Values estimated by a neural network:

Compound  Space group  Functional  Remark  Result
β-Al<sub>0.5</sub>Ga<sub>1.5</sub>O<sub>3</sub>/β-Al<sub>1.5</sub>In<sub>0.5</sub>O<sub>3</sub> heterojunction on β-Al<sub>0.75</sub>Ga<sub>1.25</sub>O<sub>3</sub>(010)  -  an ML model of a dielectric-dependent hybrid + SOC  this method failed a lab check  valence band offset ΔE<sub>v</sub> (positive if lower in the second layer) 0.30 eV
amorphous SiAlON (22.8 at.% Si, 15.2 at.% Al, 49.7 at.% O and 12.4 at.% N)  -  ML-r2SCAN with HSE06's shift  a learned potential made the glass; this method failed a lab check  predicted Tauc gap 5.74 eV
TaRh<sub>3</sub>  Pm-3m  ML-r2SCAN meta-GGA  -  ρ(300 K) 8.1 micro-ohm cm
AlB2-type ThAl<sub>2</sub>(11-21) slab  -  ML-r2SCAN meta-GGA  -  surface energy γ 1.50 J m⁻²
Na2La2Ti3O10  I4/mmm  ML-r2SCAN meta-GGA  -  total (electronic + ionic) dielectric constant 119
ScV<sub>4</sub>C<sub>4</sub>(100) slab  I4/m  ML-r2SCAN meta-GGA  -  ΔE<sub>ads</sub>(COOH) at the r²SCAN level -2.64 eV
P63/mmc Ho(10-11) on Fd-3m Ca2Ta2O7(110)  -  ML-r2SCAN+rVV10 with HSE06 band edges  this method failed a lab check; 4f levels left out  Schottky barrier to the conduction band 0.58 eV
ZrRu<sub>2</sub>/AlGaAs<sub>2</sub>(001) Schottky junction  -  ML-r2SCAN meta-GGA  -  interface energy per unit area 0.44 J m⁻²